Machine-learning estimates, not calculations

At the ML-predicted r2SCAN+rVV10 level, the Rh(001)–OsB₂(210) interface (remark: this method has passed no lab check, and failed one on pairs that react) shows a work of separation of 4.31 J/m².

At the ML-predicted r2SCAN+rVV10 level, I41/a CaMoO4(112) on P41212 SiO2(001) shows a work of separation of 1.85 J/m².

At the ML-predicted r2SCAN+rVV10 level, Pm3̄m PdCu₃(100)/P2₁/c Pt₅Se₄(001) shows a work of separation of 2.03 J/m².

According to ML-predicted r2SCAN+rVV10, R3̄c Ti₂O₃(0001)/R3̄m PtCoO₂(0001) has a work of separation of 5.16 J/m².

At the ML-predicted r2SCAN+rVV10 level, Pm-3m ZrRh3(110) on Fd-3m MgAl2O4(100) (remark: this method failed a lab check: work of separation) shows a work of separation of 2.7 J/m².

According to ML-predicted r2SCAN+rVV10, P6/mmm NbB₂(0001)/P6̄2m Pd₂Si(101̄0) has a work of separation of 4.4 J/m².

According to ML-predicted r2SCAN+rVV10, P4₂/mnm FeGa₃(001)/Fm3̄m SrS(100) has a work of separation of 0.85 J/m².

According to ML-predicted r2SCAN+rVV10, P4/nmm HfSiS(001)/P4/nmm BaHCl(001) (remark: this method failed a lab check: work of separation) has a work of separation of 0.26 J/m².

According to ML-predicted r2SCAN+rVV10, Fd-3m Bi2Ru2O7(111) on P-3m1 HfS2(0001) (remark: this method failed a lab check: work of separation) has a work of separation of 0.77 J/m².

According to ML-predicted r2SCAN+rVV10, P4/mbm Nb₃Si₂(100)/R3̄m PtTe(0001) has a work of separation of 2.07 J/m².

At the ML-predicted r2SCAN+rVV10 level, Fm3̄m SrCl₂(111)/F4̄3m NbFeSb(110) shows a work of separation of 0.56 J/m².

According to ML-predicted r2SCAN+rVV10, I4/mmm La2BiO2(101) on I4/mmm MoSi2(101) has a work of separation of 1.54 J/m².

According to ML-predicted r2SCAN+rVV10, I4/mcm TlInSe₂(211)/Ibam SiSe₂(010) has a work of separation of 0.22 J/m².

According to ML-predicted r2SCAN+rVV10, I4/mmm MoSi₂(001)/P6₃/mmc Mo₂GaC(101̄0) has a work of separation of 2.81 J/m².

At the ML-predicted r2SCAN+rVV10 level, Fm-3m PtSn2(111) on P-6m2 NbN(10-10) shows a work of separation of 0.9 J/m².

At the ML-predicted r2SCAN+rVV10 level, P6₃/mmc Tl(0001)/P6̄m2 NbN(101̄0) shows a work of separation of 1.03 J/m².

At the ML-predicted r2SCAN+rVV10 level, R-3m MgAl2Se4(0001) on F-43m GaP(111)B shows a work of separation of 0.31 J/m².

At the ML-predicted r2SCAN+rVV10 level, P4/nmm TaMoN(001)/P2₁/m MoTe₂(001) shows a work of separation of 1.09 J/m².

At the ML-predicted r2SCAN+rVV10 level, P6₃/mmc Ti₂AlC(0001)/I4/m Ba₂CaWO₆(101) (remark: this method failed a lab check: work of separation) shows a work of separation of 1.68 J/m².

At the ML-predicted r2SCAN+rVV10 level, I4/mmm Na₄OI₂(001)/I4₁/a CaZnF₄(101) shows a work of separation of 0.57 J/m².

According to ML-predicted r2SCAN+rVV10, Fd3̄m LaPt₂(111)/P4/nmm BiOI(001) (remark: this method failed a lab check: work of separation) has a work of separation of 0.96 J/m².

At the ML-predicted r2SCAN+rVV10 level, Fd3̄m ZrW₂(100)/I4̄ ZnGa₂Se₄(100) (remark: this method failed a lab check: work of separation) shows a work of separation of 2.91 J/m².

At the ML-predicted r2SCAN+rVV10 level, P6/mmm YGa₂(101̄1)/P2₁/c Pd₇Se₂(001) shows a work of separation of 3.01 J/m².

At the ML-predicted r2SCAN+rVV10 level, P6₂22 NbGe₂(101̄0)/I4̄2d CuGaSe₂(101) (remark: this method failed a lab check: work of separation) shows a work of separation of 1.31 J/m².

At the ML-predicted r2SCAN+rVV10 level, Pm3̄m TiRu(111)/P6̄m2 WC(112̄0) shows a work of separation of 4.57 J/m².

According to ML-predicted r2SCAN+rVV10, R-3m HgIn(01-12) on P63mc AlN(11-20) (remark: this method failed a lab check: work of separation) has a work of separation of 0.94 J/m².

At the ML-predicted r2SCAN+rVV10 level, I41/a SrZnF4(001) on R-3m CaCN2(01-12) shows a work of separation of 0.82 J/m².

At the ML-predicted r2SCAN+rVV10 level, Pnma Ni₂Ge(001)/P6/mmm YGa₂(0001) shows a work of separation of 3.58 J/m².

According to ML-predicted r2SCAN+rVV10, I4₁md NbAs(001)/Pm3̄m BaMoO₃(100) has a work of separation of 2.89 J/m².

At the ML-predicted r2SCAN+rVV10 level, Fm3̄m KH(100)/P6₃mc BeO(112̄0) shows a work of separation of 0.25 J/m².

According to ML-predicted r2SCAN+rVV10, P6₃mc Ru₇B₃(101̄0)/P4/nmm BaHBr(001) (remark: this method failed a lab check: work of separation) has a work of separation of 0.94 J/m².

According to ML-predicted r2SCAN+rVV10, P3̄m1 Ni₂In₃(101̄0)/Pmmn Cu₃Ge(001) has a work of separation of 2.26 J/m².